Surrogate-model predictions

MgO (magnesium oxide) (Fm-3m), vacancy–beryllium defect pair (VO–BeMg) | ML-HSE | binding energy (positive if they attract) (Be_Mg(0) + v_O(+2) → Be_Mg–v_O(+2)) 0.99 eV